junction between SrTi0.5Hf0.5O3 and KTaO3, (001) orientation, at the in-plane lattice constant of SrTiO3 by an ML model of a dielectric-dependent hybrid + spin-orbit coupling (remark: this method failed a lab check) → hole barrier from the first layer into the second 0.08 eV
WTiInN2 (C2/m, monoclinic), (10-1) face by ML-r²SCAN → work function 3.79 eV